Estimates, from a fitted model

For each compound: ML-estimated atomic volume [Å³]; ML-estimated heat conductivity [W/m·K]; ML-estimated incompressibility [GPa]
Ir3La4 is 25.8, 2.22, 72
Mg$_{4}$Mn$_{2}$Nd$_{6}$O$_{24}$W$_{3}$ is 12.26, 2.22, 150
Zr3Cu2 is 18.57, 13.7, 107
Ba$_{2}$NdTaO$_{6}$ is 15.78, 1.98, 139
cubic erbium palladium carbide (ErPd3C) (Pm-3m) is 14.43, 8.0, 155
YbI$_{2}$Si$_{2}$ is 30.1, 1.63, 23.8
AsS$_{6}$BrCl$_{6}$ is 27.6, 0.78, 9.8
NaH$_{6}$N$_{6}$ is 9.77, 1.93, 14.0
BaRhSn$_{2}$ is 26.2, 13.2, 56
Ti$_{0.9}$Hf$_{0.1}$H$_{2}$ is 7.51, 17.6, 132
Ca6Co25S27 (Pm-3m) is 16.02, 2.72, 87
Gd$_{2}$ZrSe$_{5}$ is 23.2, 1.10, 73
In$_{4}$Hg$_{4}$GeSe$_{12}$ is 27.3, 0.76, 34.2
AgHS is 16.46, 0.73, 26.3
Tb$_{3}$AlPd$_{3}$ is 21.3, 11.0, 90
InNi$_{3}$C$_{0.7857}$Si$_{0.1843}$ is 11.71, 15.1, 167
FeMnCdNiZr4O12 is 11.88, 2.44, 171
Pr$_{5}$Re$_{3}$C$_{8}$ is 15.47, 7.3, 145
CoH$_{4}$C$_{6}$N$_{2}$I$_{2}$ is 16.20, 2.30, 13.6
Ni2H3ClO3 is 10.27, 5.2, 50
monoclinic MnC5Cl5 (C2/c) is 20.7, 2.20, 12.8
Li2Co(CrO4)2 is 11.73, 2.45, 58
Tm$_{5}$Au$_{2}$In$_{4}$ is 24.1, 12.0, 79
NaZr2V3O12 (R-3c) is 15.47, 3.38, 69